Estimated by a model fitted to DFT

Within ML-estimated r²SCAN+rVV10, a Ba<sub>2</sub>HfS<sub>4</sub>(110) [I4/mmm]/TlErS<sub>2</sub>(0001) [R-3m] stack is found to have an ideal work of separation (W<sub>sep</sub>) of 0.21 J/m^2. P4/mmm TaRu(101) on Fm-3m Yb(110) was studied in ML-estimated r²SCAN+rVV10, where its ideal work of separation (W<sub>sep</sub>) equals 2.25 J/m^2. Be(0001) on YSi(111) (CrB structure) was studied in ML-estimated r²SCAN+rVV10 (remark: this method has passed no lab check, and failed one on pairs that react), where its separation work equals 2.1 J/m^2. Mg(0001) on Ga-ended Ti2GaC(0001) (211 MAX structure) was studied in ML-estimated r²SCAN+rVV10 (remark: this method has passed no lab check, and failed one on pairs that react), where its separation work equals 1.8 J/m^2. Within ML-estimated r²SCAN+rVV10, a Ba(110)/orthorhombic perovskite-type NaTaO<sub>3</sub>(010) stack (remark: this method failed a lab check: a work of adhesion's change between two substrates) is found to have a separation work of 0.99 J/m^2. a NbN(100) [Fm-3m]/Ag<sub>3</sub>Sn(001) [Pmmn] stack was studied in ML-estimated r²SCAN+rVV10, where its ideal work of separation (W<sub>sep</sub>) equals 1.29 J/m^2. a PtIn<sub>2</sub>(111) [Fm-3m]/NaInS<sub>2</sub>(10-14) [R-3m] stack was studied in ML-estimated r²SCAN+rVV10 (remark: this method failed a lab check: work of separation), where its ideal work of separation (W<sub>sep</sub>) equals 0.62 J/m^2. Within ML-estimated r²SCAN+rVV10, a TbMg(110) [Pm-3m]/Gd<sub>2</sub>BiO<sub>2</sub>(103) [I4/mmm] stack is found to have an ideal work of separation (W<sub>sep</sub>) of 1.41 J/m^2. Within ML-estimated r²SCAN+rVV10, a MnPt(101) [P4/mmm]/Te<sub>2</sub>SO<sub>7</sub>(010) [Pmn2<sub>1</sub>] stack (remark: this method failed a lab check: work of separation) is found to have an ideal work of separation (W<sub>sep</sub>) of 0.61 J/m^2. a Pt(111) [Fm-3m]/CuAu(110) [P4/mmm] stack was studied in ML-estimated r²SCAN+rVV10, where its ideal work of separation (W<sub>sep</sub>) equals 3.51 J/m^2. Fm-3m La(110) on Cmcm FeAl6(100) was studied in ML-estimated r²SCAN+rVV10, where its ideal work of separation (W<sub>sep</sub>) equals 2.61 J/m^2. P4/nmm Bi2OS2(001) on P42/mnm TiO2(110) was studied in ML-estimated r²SCAN+rVV10, where its ideal work of separation (W<sub>sep</sub>) equals 0.47 J/m^2.